Calculated results with some random noise added

| compound | space group | system | functional | remark | result |
|---|---|---|---|---|---|
| baddeleyite-type HfO2 | - | Cu–Zr complex (Cu_i–Zr_Hf) | approximate hybrid DFT (HSE06) | - | binding energy Eb for neutral defects (positive if bound) 0.54 eV |
| wurtzite AlN | - | Sc–Be complex (Sc_Al–Be_Al) | approximate hybrid DFT (HSE06) | - | binding energy Eb for Be_Al (q = 0) + Sc_Al (q = 0) -> (Be_Al–Sc_Al) (q = 0) (positive if bound) 0.09 eV |
| cubic Y2O3 | Ia-3 | Ca on Y's site next to F on O's site | approximate hybrid DFT (HSE06) | - | binding energy Eb for Ca_Y (q = 0) + F_O (q = +1) -> (Ca_Y–F_O) (q = +1) (positive if bound) -0.05 eV |
| rutile SnO2 | P42/mnm | Ga on Sn's site next to Zn on Sn's site | approximate hybrid DFT (HSE06) | the host may rearrange around Ga_Sn–Zn_Sn(-1) | binding energy Eb for Ga_Sn (q = -1) + Zn_Sn (q = 0) -> (Ga_Sn–Zn_Sn) (q = -1) (positive if bound) 1.07 eV |
| wurtzite GaN | P63mc | In on Ga's site next to S on N's site | approximate hybrid DFT (HSE06) | - | binding energy Eb for In_Ga (q = 0) + S_N (q = +1) -> (In_Ga–S_N) (q = +1) (positive if bound) -0.35 eV |
| ordered Hf0.5Zr0.5O2 | Pc | Ga–Al complex (Ga_Hf–Al_Zr), ordered alloy | approximate hybrid DFT (HSE06) | the host may rearrange around Al_Zr–Ga_Hf(0) | binding energy Eb for neutral defects (positive if bound) 0.88 eV |
| ZnGaInO4 | P2/m | O–W complex (O_i–W_In), ordered alloy | approximate hybrid DFT (HSE06) | the host may rearrange around W_In–O_i(0) | binding energy Eb for neutral defects (positive if bound) 2.25 eV |
| beta-Ga2O3 | - | Zr–F complex (Zr_Ga–F_O) | approximate hybrid DFT (HSE06) | - | binding energy Eb for neutral defects (positive if bound) -0.66 eV |